Surrogate-model predictions

## cubic diamond (C), O in an interstitial position paired with substitutional S
ML-hybrid DFT (HSE06) results
Eb (neutral defects, energy released on pairing): 4.39 eV

## alpha-quartz GeO₂, F in an interstitial position paired with Ge-site Sn
surrogate hybrid DFT (HSE06) results
remark: shallow levels aren't counted
(0/1-) acceptor level above the valence band: 1.73 eV

## As1 Ga1, Crᵢ migration, 2+ charge state
ML-DFT (r2SCAN) results
migration barrier: 0.7 eV

## hexagonal La2O3 (space group P-3m1), Sr on La's site next to interstitial Li
ML-estimated hybrid DFT (HSE06) results
remark: shallow levels aren't counted
(0/2-) transition level below the conduction band: 0.14 eV